Wherever a method is named below, the value is a machine-learned estimate of what it would give, not a calculation or measurement. Some random noise has been added.

With exchange and correlation described by estimated DFT (r2SCAN), the solute segregation energy (energy with the dopant at its preferred interface site less that with it in the semiconductor) for substitutional In at the interface of Pt on Si(001) (remark: an idealized interface) is -0.9 eV.
The estimated hybrid DFT (HSE06) complex binding energy (> 0 is attractive) for neutral defects for the C(i)-W(i) associate in cubic In2O3 is 2.25 eV.
Modelling an interface holding a sheet density of 1.3e15 Cl atoms per cm² between Pb(111) and AlPO4(10-12) (remark: not checked against measurements) with estimated DFT (r2SCAN), one finds that the interfacial work of separation (both surfaces relaxed, impurity retained by the one that binds it more strongly) is 0.2 J m⁻².
Entry for Zr on Si's site next to interstitial Sc in diamond cubic Si (Fd-3m): estimated hybrid DFT (HSE06) binding energy (positive if they attract) (between neutral defects) = 1.75 eV.
According to estimated hybrid DFT (HSE06), the binding energy (positive if they attract) (between neutral defects) for the Ba-S pair (Ba_B–S_N) in BN (F4̄3m) equals 2.09 eV.
Entry for the interface between Cu(111) and HfN(001) containing 1/4 ML of Zr (remark: not checked against measurements): estimated DFT (r2SCAN) relaxed work of adhesion = 2.45 J m⁻².
Based on estimated hybrid DFT (HSE06), the attachment energy (one extra neutral interstitial joining a neutral cluster, positive if bound) for the vacancy-centred Te3V cluster in diamond-cubic Ge (Fd-3m) with an extra S atom between lattice sites attached is estimated at 1.5 eV.
For Sc_Ge-Bi_Si in zinc-blende Si0.5Ge0.5 (an ordered alloy), we find the estimated hybrid DFT (HSE06) binding energy (positive if they attract) (between neutral defects) to be 2.28 eV.
Within the estimated DFT (r2SCAN) approximation, the solute segregation energy (energy with the dopant at its preferred interface site less that with it in the semiconductor) for substitutional Se on the Si site sitting between the Ir2Si (Co2Si type) film and the Si(111) surface (remark: an idealized interface) takes the value -2.0 eV.
Question: For an interface between Ni2Si and Ge(110) containing a substitutional Si atom (remark: an idealized interface), what is the dopant segregation energy (best interface site relative to the semiconductor interior, negative if the interface is preferred) in estimated DFT (r2SCAN)? Answer: -0.5 eV.
The short answer is that the estimated hybrid DFT (HSE06) pairing energy (neutral defects, positive = bound) for a vacancy of In next to interstitial Li in bixbyite In2O3 (Ia-3) is about 3.4 eV.
We report the estimated DFT (r2SCAN) segregation energy (final minus initial energy as the dopant leaves the semiconductor interior for the best interface site) for substitutional Mg on the Ge site at the plane of contact between Pt2Sn3 (relaxed from COD 1522860) and Ge(110) (remark: an idealized interface) as -1.8 eV.
For the silicon–hydrogen complex (Si_{O}–H_{O}) in ferroelectric orthorhombic hafnium oxide, estimated hybrid DFT (HSE06) gives the association energy (energy released on pairing) for neutral pair from neutral constituents as -0.2 eV.
This section concerns Sn on Ti's site next to interstitial Nb in tetragonal SrTiO3 (I4/mcm), whose E_bind (positive means attraction) for neutral pair from neutral constituents in estimated hybrid DFT (HSE06) is 0.7 eV.
For Cl on P's site next to Sc on Ga's site in zinc-blende GaP (F-43m), the estimated hybrid DFT (HSE06) E_bind for neutral pair from neutral constituents (positive = bound) is 1.2 eV.
Turning to the Ta interstitial placed at the amorphous Ta0.6Si0.4O2.3-on-Si(001) interface (remark: an idealized interface; a learned potential made the glass), the estimated DFT (r2SCAN) dopant segregation energy (positive if the dopant prefers the semiconductor interior to every interface site) amounts to 0.1 eV.
What does estimated hybrid DFT (HSE06) give for the capture energy (drop in energy on adding one neutral interstitial to the neutral cluster) of a single Ta interstitial held at the dopant-decorated vacancy Be4V in diamond-cubic Ge (Fd-3m)? about 2.6 eV.
